MoSbOF9 [No. 14] was studied in ML-HSE, where its electronic permittivity equals 2.20.

Within ML-r2SCAN+rVV10 with HSE06 band edges, the Hf(0001)–Sr-ended SrHfO3(101) interface is found to have an electron barrier of 1.30 eV.